Estimates, from a fitted model

For each compound: ML-estimated static relative permittivity; ML-estimated melting point [K]; ML-estimated formation enthalpy [eV/atom]; ML-estimated thermal conductivity [W/(m K)]
ErTiVO6, 17.5, 1700, -3.17, 3.06
HfCO3, 11.2, 1700, -2.63, 6.4
Dy2WO6, 17.6, 2300, -3.27, 2.73
SrEu3IF7, 8.9, 1400, -3.88, 1.43
Nd2SrSnO6, 17.9, 2400, -3.16, 2.40
NdBaPO, 23.3, 2000, -2.40, 1.67
Sb3N4Br (No. 13), 19.5, 820, 0.18, 4.24
Ba1.92Nd0.036Gd0.004Ce0.04MgGe2O7, 8.8, 1800, -2.74, 2.04
Pb0.75Xe0.25F2, 19.4, 850, -2.05, 0.63
CuI2 (No. 12), 8.4, 650, -0.22, 1.44
CaCo0.23Pb0.69Al0.16Si1.92O6, 11.0, 1600, -2.88, 1.84
Ho2MnMgO6 (No. 14), 16.9, 2100, -3.23, 2.68
Ba2InV0.6Nb0.4Mo0.02O6.06, 26.2, 1900, -2.84, 2.42
Cu2HN, 10.5, 930, 0.13, 3.50
Ba0.96Mg0.04TiO3, 201, 1800, -3.45, 3.63
In0.8Ga0.2Sb (No. 216), 16.7, 820, -0.15, 6.0
SrCS3, 9.6, 970, -1.07, 1.01
Ca3CeRu2O9, 20.7, 1800, -2.58, 2.84
K2V4Pd3O14, 9.1, 1100, -1.95, 3.06
KGa0.04Sc0.96Mo2O8, 8.8, 1400, -2.46, 2.70
Cd3PbWO8, 25.5, 1400, -1.54, 1.51
Y0.6Ho0.4VO4, 11.0, 2000, -3.18, 7.0
Ca4ErO10Pr3, 21.7, 2200, -3.53, 1.34